Surrogate-model predictions

Substitutional F on the O site complexed with substitutional Y on the Si site in alpha-quartz silicon dioxide was studied in surrogate hybrid DFT (HSE06), where its complex binding energy for Fermi energy at the conduction band edge (energy cost of separating the pair) equals 0.12 eV.

N on O's site next to interstitial Cr in monoclinic ZrO2 (space group P21/c) was studied in ML-predicted hybrid DFT (HSE06), where its complex binding energy for N(O)[2+] + Crᵢ[3+] ⇌ (N(O)-Crᵢ)[5+] (energy cost of separating the pair) equals -0.54 eV.

Ca on Sn's site next to In on Sn's site in rutile SnO2 (space group P42/mnm) was studied in ML-hybrid DFT (HSE06), where its complex binding energy for Fermi energy at the conduction band edge (energy cost of separating the pair) equals -0.85 eV.

Substitutional Ag on the Al site complexed with substitutional Fe on the Al site in alpha-aluminium oxide (space group R-3c) was studied in ML-estimated hybrid DFT (HSE06), where its complex binding energy for Ag(Al)[0] + Fe(Al)[+] ⇌ (Ag(Al)-Fe(Al))[+] (energy cost of separating the pair) equals 0.67 eV.

A substitutional Ag impurity complexed with a substitutional As impurity in silicon was studied in estimated hybrid DFT (HSE06), where its complex binding energy for Fermi energy at the valence band edge (energy cost of separating the pair) equals 0.43 eV.

Within ML-estimated hybrid DFT (HSE06), substitutional Si on the N site complexed with substitutional Zr on the Al site in aluminum nitride is found to have a complex binding energy for Si(N)[-] + Zr(Al)[-] ⇌ (Si(N)-Zr(Al))[2-] (energy cost of separating the pair) of 0.18 eV.

Substitutional Si on the Ga site complexed with the C interstitial in β-gallia (space group C2/m) was studied in ML-estimated hybrid DFT (HSE06), where its complex binding energy for neutral pair from neutral constituents (energy cost of separating the pair) equals 0.16 eV.

Substitutional Ca on the Y site complexed with substitutional Ti on the Y site in cubic yttrium(III) oxide (space group Ia-3) was studied in ML-hybrid DFT (HSE06), where its complex binding energy for Fermi energy at mid-gap (energy cost of separating the pair) equals 0.45 eV.

Substitutional C on the N site complexed with substitutional C on the N site in beta-silicon nitride (space group P6₃/m) was studied in ML-predicted hybrid DFT (HSE06), where its complex binding energy for C(N)[-] + C(N)[0] ⇌ (C(N)-C(N))[-] (energy cost of separating the pair) equals 0.3 eV.

Within ML-hybrid DFT (HSE06), substitutional O on the As site complexed with an In interstitial in CuAu-type GaInAs₂ (alloy in an ordered configuration) is found to have a complex binding energy for O(As)[+] + Inᵢ[+] + e⁻ ⇌ (O(As)-Inᵢ)[+] (energy cost of separating the pair) of 0.71 eV.

S on C's site next to interstitial Cr in 4H-SiC (space group P63mc) was studied in surrogate hybrid DFT (HSE06), where its complex binding energy for S(C)[2+] + Crᵢ[2+] ⇌ (S(C)-Crᵢ)[4+] (energy cost of separating the pair) equals -2.01 eV.

Substitutional P on the O site complexed with a vacancy on the Hf sublattice in monoclinic hafnium dioxide (space group P2₁/c) was studied in estimated hybrid DFT (HSE06), where its complex binding energy for P(O)[5+] + V(Hf)[0] ⇌ (P(O)-V(Hf))[5+] (energy cost of separating the pair) equals 7.29 eV.

Within ML-estimated hybrid DFT (HSE06), substitutional Cd on the W site complexed with substitutional Nb on the W site in 2H-tungsten diselenide is found to have a complex binding energy for Fermi energy at the valence band edge (energy cost of separating the pair) of 0.38 eV.

Substitutional Cu on the Ga site complexed with substitutional Mn on the Ga site in gallium(III) nitride was studied in ML-predicted hybrid DFT (HSE06), where its complex binding energy for neutral pair from neutral constituents (energy cost of separating the pair) equals 1.12 eV.

N on O's site next to interstitial Cu in Si2N2O (space group Cmc21) was studied in ML-hybrid DFT (HSE06), where its complex binding energy for N(O)[0] + Cuᵢ[2+] ⇌ (N(O)-Cuᵢ)[2+] (energy cost of separating the pair) equals 0.6 eV.

Substitutional Al on the Mg site complexed with the Na interstitial in magnesia was studied in estimated hybrid DFT (HSE06), where its complex binding energy for Fermi energy at the conduction band edge (energy cost of separating the pair) equals 0.06 eV.

Within ML-predicted hybrid DFT (HSE06), Be on In's site next to O on P's site in zinc-blende InP (space group F-43m) is found to have a complex binding energy for Be(In)[-] + O(P)[+] ⇌ (Be(In)-O(P))[0] (energy cost of separating the pair) of 0.7 eV.

Within surrogate hybrid DFT (HSE06), substitutional Zn on the B site complexed with the F interstitial in h-boron nitride (space group P6₃/mmc) is found to have a complex binding energy for neutral pair from neutral constituents (energy cost of separating the pair) of 2.28 eV.

Within ML-estimated hybrid DFT (HSE06), substitutional F on the P site complexed with substitutional Mn on the Ga site in gallium(III) phosphide is found to have a complex binding energy for neutral pair from neutral constituents (energy cost of separating the pair) of 1.94 eV.

Within ML-estimated hybrid DFT (HSE06), substitutional Cd on the Ga site complexed with the F interstitial in gallium(III) arsenide is found to have a complex binding energy for Fermi energy at mid-gap (energy cost of separating the pair) of -0.27 eV.

F on O's site next to Te on O's site in bixbyite In2O3 (space group Ia-3) was studied in ML-hybrid DFT (HSE06), where its complex binding energy for F(O)[+] + Te(O)[2+] ⇌ (F(O)-Te(O))[3+] (energy cost of separating the pair) equals -0.31 eV.

Substitutional Re on the Mo site complexed with substitutional Re on the Mo site in 2H-molybdenum(IV) sulfide was studied in ML-hybrid DFT (HSE06), where its complex binding energy for Re(Mo)[0] + Re(Mo)[0] ⇌ (Re(Mo)-Re(Mo))[0] (energy cost of separating the pair) equals 0.26 eV.

Substitutional Fe on the Si site complexed with substitutional Ga on the Si site in zinc-blende SiGe (alloy in an ordered configuration) was studied in ML-estimated hybrid DFT (HSE06), where its complex binding energy for Fe(Si)[+] + Ga(Si)[-] ⇌ (Fe(Si)-Ga(Si))[0] (energy cost of separating the pair) equals 0.28 eV.

Within ML-predicted hybrid DFT (HSE06), Ga on O's site next to Zn on Ti's site in anatase TiO2 (space group I41/amd) is found to have a complex binding energy for neutral pair from neutral constituents (energy cost of separating the pair) of 4.52 eV.

Ti on Ge's site next to W on Ge's site in rutile GeO2 (space group P42/mnm) was studied in ML-hybrid DFT (HSE06), where its complex binding energy for Ti(Ge)[0] + W(Ge)[2+] ⇌ (Ti(Ge)-W(Ge))[2+] (energy cost of separating the pair) equals 0.16 eV.

Within estimated hybrid DFT (HSE06), a substitutional Zn impurity complexed with the Cu interstitial in germanium is found to have a complex binding energy for Fermi energy at the conduction band edge (energy cost of separating the pair) of 0.77 eV.

Within ML-predicted hybrid DFT (HSE06), Lu on Zn's site next to Sn on Zn's site in wurtzite ZnO (space group P63mc) is found to have a complex binding energy for Lu(Zn)[+] + Sn(Zn)[2+] ⇌ (Lu(Zn)-Sn(Zn))[3+] (energy cost of separating the pair) of -0.86 eV.

Within ML-predicted hybrid DFT (HSE06), substitutional Hf on the Al site complexed with substitutional Se on the As site in aluminum arsenide is found to have a complex binding energy for Hf(Al)[0] + Se(As)[+] ⇌ (Hf(Al)-Se(As))[+] (energy cost of separating the pair) of 0.26 eV.

Within ML-estimated hybrid DFT (HSE06), a substitutional Sn impurity complexed with the Li interstitial in diamond (carbon) is found to have a complex binding energy for Sn(C)[0] + Liᵢ[+] ⇌ (Sn(C)-Liᵢ)[+] (energy cost of separating the pair) of 0.67 eV.